Estimated by a model fitted to DFT

tetragonal Ta2Se(001) grown on orthorhombic Si2CN4(100) | ML-r2SCAN+rVV10 (remark: this method failed a lab check: work of separation) | work per unit area to separate the interface into two free surfaces 0.52 J m⁻²